Estimated by a model fitted to DFT

cubic diamond (carbon), complex of a substitutional oxygen atom and a beryllium interstitial by ML-HSE → pair binding energy for O_C^{-1} + Be_i^{0} ⇌ (O_C–Be_i)^{-1} (energy released on pairing) 4.25 eV
4H-carborundum, complex of fluorine on the silicon site and tin on the silicon site by ML-HSE → pair binding energy for neutral pair from neutral constituents (energy released on pairing) 0.68 eV
ZnTe (F-43m), Mg on Zn's site next to Si on Zn's site by ML-estimated HSE → pair binding energy for Mg_Zn^{0} + Si_Zn^{0} ⇌ (Mg_Zn–Si_Zn)^{0} (energy released on pairing) 0.22 eV
HfZrO4 (Pc), Ti on Hf's site next to interstitial Cr, an ordered alloy by ML-estimated HSE → pair binding energy for Ti_Hf^{0} + Cr_i^{+3} ⇌ (Ti_Hf–Cr_i)^{+3} (energy released on pairing) 0.58 eV
2H-tungsten(IV) selenide (P6_3/mmc, #194), complex of lithium on the tungsten site and tin on the tungsten site by surrogate HSE → pair binding energy for neutral pair from neutral constituents (energy released on pairing) 0.88 eV
alpha-quartz germanium(IV) oxide (P3_121, #152), complex of antimony on the germanium site and a sodium interstitial by surrogate HSE → pair binding energy for Sb_Ge^{+1} + Na_i^{-1} ⇌ (Sb_Ge–Na_i)^{0} (energy released on pairing) 2.73 eV
monoclinic zirconium(IV) oxide (P2_1/c, #14), complex of nitrogen on the oxygen site and a beryllium interstitial by ML-estimated HSE → pair binding energy for N_O^{-1} + Be_i^{0} ⇌ (N_O–Be_i)^{-1} (energy released on pairing) 0.29 eV
monoclinic hafnium(IV) oxide (P2_1/c, #14), complex of lanthanum on the hafnium site and a hafnium vacancy by ML-predicted HSE → pair binding energy for E_F = E_v + E_g/2 (energy released on pairing) -0.21 eV
GaN (gallium mononitride), complex of cadmium on the gallium site and rhenium on the gallium site by ML-HSE → pair binding energy for n-type limit, E_F = E_c (energy released on pairing) 0.06 eV
wurtzite AlN (P63mc), Ca on Al's site next to interstitial C by ML-HSE → pair binding energy for neutral pair from neutral constituents (energy released on pairing) 2.51 eV
zinc blende boron monoarsenide, complex of niobium on the boron site and a nickel interstitial by surrogate HSE → pair binding energy for Nb_B^{+2} + Ni_i^{0} ⇌ (Nb_B–Ni_i)^{+2} (energy released on pairing) 0.1 eV
AlAs (aluminium arsenide), complex of magnesium on the aluminum site and silicon on the aluminum site by ML-estimated HSE → pair binding energy for Mg_Al^{-1} + Si_Al^{+1} ⇌ (Mg_Al–Si_Al)^{0} (energy released on pairing) 0.4 eV